formula; symmetry; method; remark; highest optical phonon frequency at Γ [cm-1]
barium manganese fluoride; I41/amd, No. 141; ML-r2SCAN+U; without LO-TO splitting; 440